Formula  Symmetry  System  Method  Migration barrier [eV]
HfSi2  Fddd  Si migration by the interstitial mechanism, path: the easiest  ML-r2SCAN on a learned potential's paths  0.24
Co5Tl2Ca15Li3O30  C2/c, No. 15  Ca vacancy hopping, ion charge: 3, path: the easiest  ML-HSE06 on a learned potential's paths  1.16
cadmium germanium phosphide (CdGeP2)  I-42d, No. 122  Cd vacancy hopping, ion charge: 2, path: the easiest  ML-HSE06 on a learned potential's paths  0.89
PaCeO4  R-3m, No. 166  Pa vacancy hopping, ion charge: 1, path: the easiest  ML-HSE06 on a learned potential's paths  3.32